* amorphous 75.6SiO2·20.7ZnO·3.6Ta2O5: ML-r²SCAN+rVV10 (remark: a learned potential made the glass) Young's modulus 62 GPa